{"compound": "hexagonal Y2InGa3O9", "space_group": "P63cm", "method": "ML-r2SCAN meta-GGA", "predicted energy band gap [eV]": 3.1}
{"compound": "trigonal Li3CeSb2(01-11)", "space_group": "P-3m1", "method": "ML-r2SCAN meta-GGA", "ionization potential (IP) [eV]": 3.4}
{"compound": "a-Si0.9Lu0.1O1.19N0.51/4H-SiC", "method": "ML-r2SCAN with hybrid band edges", "remark": "a learned potential made the glass; this method failed a lab check", "electron tunneling barrier [eV]": 2.3}
{"compound": "ZnGeP2", "space_group": "I-42d", "system": "P on Ge's site", "method": "ML-r2SCAN with HSE06 band edges", "remark": "further charges may be stable", "charge-state transition level (1−/0) referenced to the VBM [eV]": 1.7}
{"compound": "monoclinic K3Al2P3", "space_group": "Cc", "system": "at 300 K", "method": "ML-r2SCAN+rVV10", "κ_lat without phonon-isotope scattering [W/(m K)]": 1.4}
{"compound": "orthorhombic strontium orthostannate", "space_group": "Cmce", "system": "Ni replacing Sr", "method": "ML-r2SCAN with HSE06 band edges", "remark": "further charges may be stable", "charge-state transition level (1−/0) referenced to the VBM [eV]": 3.6}
{"compound": "orthorhombic Sc2OSe2", "space_group": "Immm", "method": "ML-r2SCAN+rVV10", "remark": "without LO-TO splitting", "ω_max(Γ) [cm⁻¹]": 532}
{"compound": "GdCo(AsO4)(OH)", "space_group": "Pnma", "method": "ML-r2SCAN+U", "valence-band hole effective mass [m_e]": 6}
{"compound": "amorphous Co63Fe27B7Zr3", "method": "ML-r2SCAN meta-GGA", "remark": "a learned potential made the glass", "ΔE_form [eV/atom]": 0.0}
{"compound": "a-Y0.7Al0.3O0.91N0.39/AlGaAs2", "method": "ML-r2SCAN with hybrid band edges", "remark": "a learned potential made the glass; this method failed a lab check", "electron tunneling barrier [eV]": 1.0}
{"compound": "orthorhombic ZrNiAu2(001)", "space_group": "Pmmn", "method": "ML-r2SCAN meta-GGA", "electron work function [eV]": 4.6}
{"compound": "hexagonal Zr2Cr2GaNi3", "space_group": "P63/m", "method": "ML-r2SCAN meta-GGA", "heat of formation [eV/atom]": -0.3}
{"compound": "hexagonal MoMnSb(10-10)", "space_group": "P-62m", "method": "ML-RPBE", "ΔE_O (RPBE) [eV]": -0.8}
{"compound": "monoclinic Sr8Bi3SbTe2", "space_group": "Pm", "system": "neutral Te vacancy defect, Te-rich", "method": "ML-r2SCAN+rVV10", "formation energy [eV]": 4.5}
{"compound": "monoclinic NaBi4O9", "space_group": "P2/c", "method": "ML-r2SCAN meta-GGA", "electron effective mass m* [m_e]": 1.3}
{"compound": "trigonal TbInF4", "space_group": "P3m1", "method": "ML-r2SCAN meta-GGA", "remark": "4f levels left out", "predicted energy band gap [eV]": 2.8}
{"compound": "BiScO3/Ca0.5Pb0.5Sn0.5Ti0.5O3 on PbZr0.5Ge0.5O3(001)", "method": "an ML model of a dielectric-dependent hybrid + SOC", "remark": "this method failed a lab check", "valence band lineup (BiScO3 measured from Ca0.5Pb0.5Sn0.5Ti0.5O3) [eV]": -0.2}
{"compound": "rhombohedral Rb2Po2", "space_group": "R-3m", "method": "ML-HSEsol", "total (electronic + ionic) dielectric constant": 8}
{"compound": "orthorhombic V4Mn3Ru", "space_group": "Pmmm", "method": "ML-r2SCAN meta-GGA", "heat of formation [eV/atom]": -0.2}
{"compound": "monoclinic gallium tantalate", "space_group": "P2/c", "system": "Ga/Ta site exchange, charge: 0", "method": "ML-r2SCAN meta-GGA", "formation energy of a close antisite pair [eV]": 1.1}
{"compound": "Lu2Hf2O7", "space_group": "C2/m", "system": "interstitial Fe", "method": "an ML model of the study of a defect (r2SCAN, against HSE06's band edges)", "remark": "further charges may be stable", "defect formation enthalpy at mid-gap E_F under the growth conditions most favourable to the defect [eV]": 1.5}
{"compound": "AlVO4", "space_group": "I-4", "system": "Si on Al's site", "method": "ML-r2SCAN with HSE06 band edges", "remark": "further charges may be stable", "charge-state transition level (0/1+) referenced to the VBM [eV]": 3.7}
{"compound": "monoclinic NbSbPd3Rh6F28", "space_group": "Cm", "method": "ML-r2SCAN and r2SCAN+rVV10", "electronic part of the relative permittivity (ε_el)": 4.8}
{"compound": "orthorhombic MnBAsO(100)", "space_group": "Pmc21", "method": "ML-r2SCAN meta-GGA", "electron work function [eV]": 4.5}
{"compound": "GaP/In0.3125Al0.6875P on GaAs(001)", "method": "ML-HSE06 + SOC", "remark": "this method failed a lab check", "valence band lineup (GaP measured from In0.3125Al0.6875P) [eV]": 0.5}
{"compound": "Na in the Al matrix (T = 750 K)", "method": "ML-r2SCAN meta-GGA", "free energy change per solute atom on segregation from the bulk to grain boundaries [eV]": -0.8}
{"compound": "ScIrAl", "space_group": "Cmcm", "system": "Ir and Sc on each other's sites, charge: 0", "method": "ML-r2SCAN meta-GGA", "formation energy of a close antisite pair [eV]": 3.5}
{"compound": "monoclinic Mg2Sc2O5", "space_group": "P21/c", "system": "O vacancy defect", "method": "ML-HSE06 hybrid DFT", "remark": "further charges may be stable", "charge-state transition level (0/1+) referenced to the VBM [eV]": 4.0}
{"compound": "Be4MnSb3O12", "space_group": "Im-3m", "method": "ML-r2SCAN+U", "remark": "without LO-TO splitting", "ω_max(Γ) [cm⁻¹]": 887}
{"compound": "monoclinic InGa2RhS6", "space_group": "Cm", "method": "ML-r2SCAN meta-GGA", "total (electronic + ionic) dielectric constant": 11}
{"compound": "P-3m1 Ag2F(01-11) on P-4m2 CdZnTe2(100) [zincblende (110)], fit 4", "method": "ML-r2SCAN+rVV10 with HSE06 band edges", "remark": "this method failed a lab check", "Schottky barrier Φ_n [eV]": 0.9}
{"compound": "P-3m1 La2O2S(0001) on I41/amd ScVO4(100)", "method": "ML-r2SCAN+rVV10 with HSE06 band edges", "valence band lineup (La2O2S measured from ScVO4) [eV]": 2.0}